Neural-network predictions for materials that may not exist (not first-principles results)

We ran ML-r2SCAN meta-GGA on a neutral Pt monovacancy in Pt2Hg3 (P-3m1) (Pt-rich) and found that its E_f is 0.14 eV.

When a neutral O monovacancy in PbTi15O32 (P-4m2) (O-rich) is calculated with ML-r2SCAN meta-GGA, the E_f is 1.34 eV.

We ran ML-r2SCAN meta-GGA on a neutral N monovacancy in Sc4TiN5 (I4/m) (N-rich) and found that its E_f is 3.93 eV.

We ran ML-r2SCAN meta-GGA on a neutral O monovacancy in Ba10RuO11 (Immm) (O-rich) and found that its E_f is 5.06 eV.

When a neutral Sb monovacancy in RuRhSb2 (Pmc2_1) (Sb-rich) is calculated with ML-r2SCAN meta-GGA, the E_f is 3.52 eV.

We ran ML-r2SCAN meta-GGA on a neutral Co monovacancy in Mn4Co4Ni4GeSi3 (P4mm) (Co-rich) and found that its E_f is 0.75 eV.

When a neutral Si monovacancy in Ba3SiS5 (I4/mcm) (Si-rich) is calculated with ML-r²SCAN+rVV10, the E_f is 5.70 eV.

When a neutral As monovacancy in TiGeAs2 (P4_2/n) (As-rich) is calculated with ML-r2SCAN meta-GGA, the E_f is 1.75 eV.

We ran ML-r2SCAN meta-GGA on a neutral N vacancy in BaCa2N2 (P-3m1) (N-rich) and found that its E_f is 2.72 eV.

When a neutral Sn monovacancy in SnSi2S6 (C2/c) (Sn-rich) is calculated with ML-r2SCAN meta-GGA, the E_f is 2.74 eV.

We ran ML-r²SCAN+rVV10 on a neutral Se vacancy in Ir3ScSe6 (R-3) (Se-rich) and found that its E_f is 2.91 eV.

We ran ML-r2SCAN meta-GGA on a neutral Zn monovacancy in MgZn4Se5 (I-4) (Zn-rich) and found that its E_f is 4.02 eV.

We ran ML-r2SCAN meta-GGA on a neutral O vacancy in Ga15Co9O32 (C2/m) (O-rich) and found that its E_f is 4.21 eV.

When a neutral Rh monovacancy in CaRh2In2 (P4/mbm) (Rh-rich) is calculated with ML-r2SCAN meta-GGA, the E_f is 0.92 eV.

We ran ML-r2SCAN meta-GGA on a neutral Ca vacancy in CaSe2 (Fd-3m) (Ca-rich) and found that its E_f is 6.12 eV.

When a neutral O vacancy in Pb3KIr4O14 (R-3m) (O-rich) is calculated with ML-r2SCAN meta-GGA, the E_f is 0.29 eV.

We ran ML-r2SCAN meta-GGA on a neutral Au monovacancy in Au2RuTe3 (Cm) (Au-rich) and found that its E_f is 0.29 eV.

We ran ML-r2SCAN meta-GGA on a neutral Si monovacancy in In2SiO4F2 (Pnma) (Si-rich) and found that its E_f is 14.46 eV.

When a neutral Se vacancy in Mg6Cr5FeSe14 (Fdd2) (Se-rich) is calculated with ML-r2SCAN meta-GGA, the E_f is 3.10 eV.

We ran ML-r2SCAN meta-GGA on a neutral Zn vacancy in HfZn (Pm-3m) (Zn-rich) and found that its E_f is 1.84 eV.

When a neutral Ba monovacancy in Ba2PtTe (Fm-3m) (Ba-rich) is calculated with ML-r2SCAN meta-GGA, the E_f is 4.20 eV.

We ran ML-r2SCAN meta-GGA on a neutral Au monovacancy in Y5Au3 (I4/mcm) (Au-rich) and found that its E_f is 2.55 eV.

When a neutral Pd monovacancy in Pd4Cu5 (R3m) (Pd-rich) is calculated with ML-r2SCAN meta-GGA, the E_f is 1.22 eV.

When a neutral Ag vacancy in ScAg4Sn (P6/mmm) (Ag-rich) is calculated with ML-r2SCAN meta-GGA, the E_f is 0.40 eV.

We ran ML-r2SCAN meta-GGA on a neutral N monovacancy in Y5NbN6 (C2/m) (N-rich) and found that its E_f is 3.86 eV.

When a neutral B monovacancy in Mn2AlB2 (Cmmm) (B-rich) is calculated with ML-r2SCAN meta-GGA, the E_f is 1.47 eV.

When a neutral P monovacancy in ScCoP (Pnma) (P-rich) is calculated with ML-r2SCAN meta-GGA, the E_f is 4.34 eV.

We ran ML-r2SCAN meta-GGA on a neutral Ce monovacancy in Ca3CeH9 (P3m1) (Ce-rich) and found that its E_f is 4.21 eV.

When a neutral Se monovacancy in AcLaSe3 (Pnma) (Se-rich) is calculated with ML-r2SCAN meta-GGA, the E_f is 3.65 eV.

When a neutral C monovacancy in TiVGaC (P-6m2) (C-rich) is calculated with ML-DFT (PBEsol), the E_f is 3.13 eV.

When a neutral Sr monovacancy in Sr6La5Y4Nb5 (I4mm) (Sr-rich) is calculated with ML-r2SCAN meta-GGA, the E_f is 1.11 eV.

When a neutral N monovacancy in Ca3AsN (Imma) (N-rich) is calculated with ML-r2SCAN meta-GGA, the E_f is 3.72 eV.